Surrogate-model predictions

P63/mmc Mg(0001) on Fm-3m LiBr(100)
functional: estimated r²SCAN+rVV10
remark: this method failed a lab check: work of separation
work of separation per unit area: 0.2 J/m^2

Fddd SrN6(011) on Pn-3m Cu2O(110)
functional: estimated r²SCAN+rVV10
work of separation per unit area: 0.93 J/m^2

Cmcm ScGe2(001) on P4/mbm Mo3B2(100)
functional: estimated r²SCAN+rVV10
work of separation per unit area: 3.68 J/m^2

monoclinic HfO2(10-1) covered by RuIn3(101)
functional: estimated r²SCAN+rVV10
work of separation per unit area: 1.12 J/m^2

Li2AgSb(110) covered by Ag3PS4(100)
functional: estimated r²SCAN+rVV10
work of separation per unit area: 0.99 J/m^2

TaB2(10-11) covered by LaCuO3(10-14)
functional: estimated r²SCAN+rVV10
work of separation per unit area: 2.97 J/m^2

Xe(110) covered by TiO2(101) (I41/amd)
functional: estimated r²SCAN+rVV10
work of separation per unit area: 0.15 J/m^2

P63/mmc Ti2AlN(0001) on Im-3m Na(110)
functional: estimated r²SCAN+rVV10
work of separation per unit area: 1.63 J/m^2

Rb2PtS2(013) covered by CaBr2(110)
functional: estimated r²SCAN+rVV10
work of separation per unit area: 0.65 J/m^2

Cmcm Zr3AlN(001) on Cmc21 Cs2S3(110)
functional: estimated r²SCAN+rVV10
remark: this method failed a lab check: work of separation
work of separation per unit area: 1.58 J/m^2

MgB4(101) covered by TaRu(101)
functional: estimated r²SCAN+rVV10
remark: this method failed a lab check: work of separation
work of separation per unit area: 2.99 J/m^2

HoRh(110) covered by CrO2(110)
functional: estimated r²SCAN+rVV10
work of separation per unit area: 3.3 J/m^2

Im-3m W(100) on Fd-3m C(100)
functional: estimated r²SCAN+rVV10
remark: this method failed a lab check: work of separation
work of separation per unit area: 4.42 J/m^2

RbHoSe2(10-14) covered by TaSi2(10-10)
functional: estimated r²SCAN+rVV10
remark: this method failed a lab check: work of separation
work of separation per unit area: 1.21 J/m^2

TiAl3(101) covered by As(0001)
functional: estimated r²SCAN+rVV10
work of separation per unit area: 1.85 J/m^2

Ru(0001) covered by hexagonal Co(10-10)
functional: estimated r²SCAN+rVV10
work of separation per unit area: 4.41 J/m^2